Predictions of a model fitted to DFT:

ML-DFT (r2SCAN) run on LiNiScO3 in P2_1, no. 4 finished: electron band mass = 7 m_e